Machine-learning estimates, not calculations

Q: What does surrogate r2SCAN meta-GGA give for interstitial S diffusion in AlN (P6₃mc, #186) (wurtzite, doubly positive)?
A: The migration barrier is 1.69 eV.

Q: What does ML-r2SCAN meta-GGA give for vacancy-assisted diffusion of substitutional Ag on N sites in TaN (P6̄m2, #187) (WC-type)?
A: The migration barrier is 4.85 eV.

Q: What does ML-predicted r2SCAN meta-GGA give for interstitial Hf diffusion in SiC (F4̄3m, #216) (3C, doubly positive)?
A: The migration barrier is 1.96 eV.

Q: What does ML-predicted HSE06 hybrid DFT give for interstitial B diffusion in GaN (P6₃mc, #186) (wurtzite, singly negative)?
A: The migration barrier is 1.94 eV.

Task: estimate the surrogate r2SCAN meta-GGA result for interstitial Mo diffusion in ZrO₂ (P2₁/c, #14) (monoclinic, singly positive).
Answer: migration barrier 2.67 eV

Q: What does ML-estimated r2SCAN meta-GGA give for vacancy-assisted diffusion of substitutional Sn on Ge sites in Ge (Fd3̄m, #227) (diamond-cubic, doubly negative)?
A: The migration barrier is 1.2 eV.

Q: What does ML-predicted HSE06 hybrid DFT give for interstitial Al diffusion in Cu₂O (Pn3̄m, #224) (cuprite, singly positive)?
A: The migration barrier is 0.7 eV.

Q: What does surrogate HSE06 hybrid DFT give for interstitial vanadium diffusion in ordered Si₀.₅Ge₀.₅ (F4̄3m, #216) (ordered zinc-blende, doubly positive)?
A: The migration barrier is 1.49 eV.

Task: estimate the surrogate r2SCAN meta-GGA result for vacancy-assisted diffusion of substitutional Be on B sites in BN (F4̄3m, #216) (zinc-blende, net charge -4).
Answer: migration barrier 2.95 eV

Task: estimate the ML-predicted r2SCAN meta-GGA result for interstitial Zr diffusion in Si₃N₄ (P6₃/m, #176) (β-phase, singly positive).
Answer: migration barrier 0.99 eV

Task: estimate the ML-estimated r2SCAN meta-GGA result for vacancy-assisted diffusion of substitutional Ge on C sites in TiC (Fm3̄m, #225) (rock-salt).
Answer: migration barrier 4.62 eV

Q: What does ML-predicted HSE06 hybrid DFT give for interstitial P diffusion in Si₂N₂O (Cmc2₁, #36) (orthorhombic, net charge 0)?
A: The migration barrier is 1.01 eV.

Task: estimate the estimated r2SCAN meta-GGA result for interstitial W diffusion in ZnTe (F4̄3m, #216) (zinc-blende, net charge 0).
Answer: migration barrier 1.03 eV

Task: estimate the ML-predicted r2SCAN meta-GGA result for interstitial I diffusion in LiTaO₃ (R3c, #161) (rhombohedral, singly negative).
Answer: migration barrier 1.14 eV

Task: estimate the estimated r2SCAN meta-GGA result for interstitial Ru diffusion in HfO₂ (P2₁/c, #14) (monoclinic, net charge 0).
Answer: migration barrier 2.64 eV

Task: estimate the estimated HSE06 hybrid DFT result for interstitial Mn diffusion in ordered In₀.₅Ga₀.₅As (P4̄m2, #115) (ordered zinc-blende, net charge 0).
Answer: migration barrier 0.34 eV

Q: What does ML-predicted r2SCAN meta-GGA give for interstitial vanadium diffusion in CdTe (F4̄3m, #216) (zinc-blende, singly positive)?
A: The migration barrier is 0.74 eV.

Task: estimate the ML-predicted r2SCAN meta-GGA result for interstitial S diffusion in GaSb (F4̄3m, #216) (zinc-blende, net charge 0).
Answer: migration barrier 0.83 eV

Q: What does ML-estimated HSE06 hybrid DFT give for interstitial Mo diffusion in Ga₂O₃ (C2/m, #12) (β-phase, net charge 0)?
A: The migration barrier is 1.11 eV.

Q: What does ML-predicted r2SCAN meta-GGA give for interstitial Ti diffusion in ZnS (F4̄3m, #216) (zinc-blende, singly positive)?
A: The migration barrier is 1.22 eV.

Q: What does ML-predicted r2SCAN meta-GGA give for interstitial Pd diffusion in In₂O₃ (Ia3̄, #206) (bixbyite, singly positive)?
A: The migration barrier is 0.69 eV.

Task: estimate the estimated r2SCAN meta-GGA result for vacancy-assisted diffusion of substitutional I on P sites in InP (F4̄3m, #216) (zinc-blende, singly negative).
Answer: migration barrier 2.61 eV

Q: What does ML-HSE06 hybrid DFT give for Se migration by the vacancy mechanism in ZrSiO4 (I41/amd) (zircon-type, on O's site, paired with a vacancy of O, charge 0)?
A: The migration barrier is 4.26 eV.

Task: estimate the ML-estimated r2SCAN meta-GGA result for vacancy-assisted diffusion of substitutional Cl on As sites in GaAs (F4̄3m, #216) (zinc-blende, triply positive).
Answer: migration barrier 2.35 eV

Task: estimate the estimated r2SCAN meta-GGA result for Co migration by the interstitial mechanism in Y2O3 (Ia-3) (bixbyite, charge 0).
Answer: migration barrier 0.86 eV

Task: estimate the ML-estimated r2SCAN meta-GGA result for Re migration by the interstitial mechanism in HfSiO4 (I41/amd) (zircon-type, charge +3).
Answer: migration barrier 1.32 eV

Task: estimate the ML-predicted HSE06 hybrid DFT result for vacancy-assisted diffusion of substitutional Y on Zn sites in ZnO (P6₃mc, #186) (wurtzite, singly negative).
Answer: migration barrier 1.32 eV

Task: estimate the surrogate r2SCAN meta-GGA result for interstitial Li diffusion in WS₂ (P6₃/mmc, #194) (bulk 2H, singly positive).
Answer: migration barrier 0.65 eV

Task: estimate the estimated r2SCAN meta-GGA result for vacancy-assisted diffusion of substitutional Cd on N sites in TiN (Fm3̄m, #225) (rock-salt).
Answer: migration barrier 3.47 eV

Q: What does estimated HSE06 hybrid DFT give for Zn migration by the vacancy mechanism in Si (Fd-3m) (diamond-cubic, on Si's site, paired with a vacancy of Si, charge +2)?
A: The migration barrier is 1.33 eV.

Q: What does ML-r2SCAN meta-GGA give for interstitial Br diffusion in LaAlO₃ (R3̄c, #167) (rhombohedral, singly positive)?
A: The migration barrier is 1.63 eV.

Task: estimate the ML-estimated r2SCAN meta-GGA result for interstitial W diffusion in YOF (R3̄m, #166) (rhombohedral, singly positive).
Answer: migration barrier 1.73 eV